| Crystal | Space group | Method | Interband contribution to ε2 at 5 eV |
|---|---|---|---|
| AlMo₄Zn₇ | P-3m1, #164 | ML-DFT (r2SCAN) | 11.0 |